Machine-learning estimates, not calculations

Within surrogate r²SCAN+rVV10, TiSi(110) [Pnma] on a Ca2Ge(001) [Pnma] substrate (remark: this method failed a lab check: work of separation) is found to have a W_sep of 1.9 J m⁻².
Within surrogate r²SCAN+rVV10, KCl(001) covered by Co(0001) (remark: this method failed a lab check: a work of adhesion's change between two substrates) is found to have a W_sep of 0.5 J m⁻².
Within surrogate r²SCAN+rVV10, MoP(10-10) [P-6m2] on a Pd2Si(0001) [P-62m] substrate is found to have a W_sep of 2.6 J m⁻².
Within surrogate r²SCAN+rVV10, P21/m ZrS3(001) on Fm-3m AgCl(100) is found to have a W_sep of 0.4 J m⁻².
Within surrogate r²SCAN+rVV10, V8N(110) [P42/mnm] on a NiO(100) [Fm-3m] substrate (remark: this method failed a lab check: work of separation) is found to have a W_sep of 2.5 J m⁻².
Within surrogate r²SCAN+rVV10, C2/m Pt3Si(110) on Fm-3m Li2O(111) (remark: this method failed a lab check: work of separation) is found to have a W_sep of 1.2 J m⁻².
Pnma LaRhO3(100) on Pnma Sn2S3(101) was studied in surrogate r²SCAN+rVV10, where its W_sep equals 0.9 J m⁻².
Within surrogate r²SCAN+rVV10, TiSi2(001) [Fddd] on a CaS(100) [Fm-3m] substrate (remark: this method failed a lab check: work of separation) is found to have a W_sep of 1 J m⁻².
Pm-3m Ti3AlN(100) on P41212 SiO2(100) was studied in surrogate r²SCAN+rVV10 (remark: this method failed a lab check: work of separation), where its W_sep equals 2.5 J m⁻².
Within surrogate r²SCAN+rVV10, LiF(001) covered by Fe(110) (remark: this method failed a lab check: a work of adhesion's change between two substrates) is found to have a W_sep of 0.4 J m⁻².
Within surrogate r²SCAN+rVV10, Pm-3m KZnF3(100) on P21/c NdSe2(100) is found to have a W_sep of 1 J m⁻².
Within surrogate r²SCAN+rVV10, Nb4AlC3(0001) [P63/mmc] on a CoSi2(110) [Fm-3m] substrate is found to have a W_sep of 4.5 J m⁻².